Compound & Space group & Case & Functional & Remark & Result \\
\hline
Li$_8$Mg$_2$Al$_4$Se$_5$S$_7$ & P2$_1$/m & - & ML-r²SCAN+rVV10 & - & elastic constant (C13) 26 GPa \\
K$_3$TaS$_4$ & Pnma & - & ML-r²SCAN+rVV10 & - & vibrational free energy (200 K) 1.5 meV/atom \\
Cu$_4$AuZn$_3$ & Pmm2 & - & ML-r²SCAN & - & predicted band gap with spin-orbit coupling 0.00 eV \\
K$_2$GeTeO$_6$ & R3 & substitutional lithium on the germanium site & ML-DD-RSH-CAM & further charges may be stable & transition level below conduction band (0/-1) 3.55 eV \\